Surrogate-model predictions

{"compound": "tetragonal Zr₃Te(110)/tetragonal TiAl₃(001) stack", "method": "ML-predicted r2SCAN+rVV10", "work per unit area to separate the interface into two free surfaces [J/m^2]": 3.68}